Learned estimates of DFT results for materials that may not exist (not simulated directly)

Within ML-r2SCAN, BiCeNTe$_{2}$ (Pnma) is found to have an optical dielectric constant calculated with r2SCAN of 19.6.
Within ML-HSE06, the sodium cobalt oxide Na$_{4}$CoO$_{4}$ (P-1) is found to have an ε$_{∞}$ of 3.01.
Within ML-r2SCAN, As$_{3}$Ga$_{14}$P$_{11}$ (P3) is found to have an optical dielectric constant calculated with r2SCAN of 9.8.
Cr$_{2}$K$_{4}$O$_{14}$SSe (C2) was studied in ML-HSE06, where its ε$_{∞}$ equals 2.59.
Within ML-r2SCAN, Cs2TlScF6 (Fm-3m) is found to have an ε$_{∞}$ of 2.53.
RbF·H2O (Cm) was studied in ML-r2SCAN, where its optical dielectric constant calculated with r2SCAN equals 1.99.
Within ML-HSE06, Ca$_{2}$O$_{12}$P$_{3}$Sb (C2) is found to have an ε$_{∞}$ of 2.76.
Within ML-r2SCAN, Ba$_{2}$GeO$_{6}$Si (Pbca) is found to have an optical dielectric constant calculated with r2SCAN of 3.00.